crystal	space group	case	functional	remark	result
amorphous Ti53Si47 oxynitride with 12% N	-	-	ML-r²SCAN with HSE06's shift	a learned potential made the glass; this method failed a lab check	predicted optical band gap E$_{g}$ from the Tauc plot 3.88 eV
orthorhombic ThVO$_{4}$I	F222, no. 22	calculated at 300 K	ML-r2SCAN meta-GGA	-	lattice thermal conductivity κ$_{l}$ in the absence of isotopic disorder 2.04 W/m·K